## amorphous In₀.₁₈Ge₀.₈₂
ML-DFT (r2SCAN) results
remark: a learned potential made the glass
static dielectric constant: 26.2

## amorphous Ti₀.₄₆Ta₀.₄₄Lu₀.₁O₂.₁₇
ML-DFT (r2SCAN) results
remark: a learned potential made the glass
static dielectric constant: 22.3

## amorphous Ti77Ge12Ta11 oxide
ML-DFT (r2SCAN) results
remark: a learned potential made the glass
static dielectric constant: 24.5

## amorphous Si64La36 oxynitride with 55% N
ML-DFT (r2SCAN) results
remark: a learned potential made the glass
static dielectric constant: 15.2

## amorphous germanium oxynitride (N/(N+O) = 0.66)
ML-DFT (r2SCAN) results
remark: a learned potential made the glass
static dielectric constant: 10.3

## amorphous Sb₀.₄₄Se₀.₃₇S₀.₁₉
ML-DFT (r2SCAN) results
remark: a learned potential made the glass
static dielectric constant: 27.4

## amorphous silicon niobium oxynitride (Nb/(Si+Nb) = 0.1, N/(N+O) = 0.59)
ML-DFT (r2SCAN) results
remark: a learned potential made the glass
static dielectric constant: 8.1

## amorphous Si67Ge28Zr5 oxide
ML-DFT (r2SCAN) results
remark: a learned potential made the glass
static dielectric constant: 4.59

## amorphous Al₀.₅Mg₀.₂₆Ba₀.₂₄O₁.₂₅
ML-DFT (r2SCAN) results
remark: a learned potential made the glass
static dielectric constant: 10.5

## amorphous germanium tantalum oxynitride (Ta/(Ge+Ta) = 0.25, N/(N+O) = 0.58)
ML-DFT (r2SCAN) results
remark: a learned potential made the glass
static dielectric constant: 13.8

## amorphous In62Sn25Zn13 oxide
ML-DFT (r2SCAN) results
remark: a learned potential made the glass
static dielectric constant: 15.7

## amorphous Ba3Se97
ML-DFT (r2SCAN) results
remark: a learned potential made the glass
static dielectric constant: 8.9

## amorphous Al79Cr21 oxide
ML-DFT (r2SCAN) results
remark: a learned potential made the glass
static dielectric constant: 10.3

## amorphous Sb₀.₂₈Te₀.₄₂S₀.₃
ML-DFT (r2SCAN) results
remark: a learned potential made the glass
static dielectric constant: 33.9

## amorphous zirconium hafnium lanthanum oxynitride (Hf/(Zr+Hf+La) = 0.36, La/(Zr+Hf+La) = 0.14, N/(N+O) = 0.39)
ML-DFT (r2SCAN) results
remark: a learned potential made the glass
static dielectric constant: 26.4

## amorphous Ge₀.₃₇As₀.₁₁Sb₀.₂₆Se₀.₂₆
ML-DFT (r2SCAN) results
remark: a learned potential made the glass
static dielectric constant: 26.5

## amorphous Si57Te43
ML-DFT (r2SCAN) results
remark: a learned potential made the glass
static dielectric constant: 12.4

## amorphous lanthanum aluminum oxynitride (Al/(La+Al) = 0.33, N/(N+O) = 0.27)
ML-DFT (r2SCAN) results
remark: a learned potential made the glass
static dielectric constant: 23.0

## amorphous Hf₀.₄₇Si₀.₃₇Al₀.₁₆O₁.₉₂
ML-DFT (r2SCAN) results
remark: a learned potential made the glass
static dielectric constant: 10.2

## amorphous Ga97Zn3 oxide
ML-DFT (r2SCAN) results
remark: a learned potential made the glass
static dielectric constant: 11.2

## amorphous Si81Na19 oxide
ML-DFT (r2SCAN) results
remark: a learned potential made the glass
static dielectric constant: 4.77

## amorphous In₀.₅Ga₀.₃₂Zn₀.₁₂Si₀.₀₆O₁.₄₇
ML-DFT (r2SCAN) results
remark: a learned potential made the glass
static dielectric constant: 13.6

## amorphous Sn58Se42
ML-DFT (r2SCAN) results
remark: a learned potential made the glass
static dielectric constant: 33.3

## amorphous Hf47Ni41Si12 oxide
ML-DFT (r2SCAN) results
remark: a learned potential made the glass
static dielectric constant: 14.9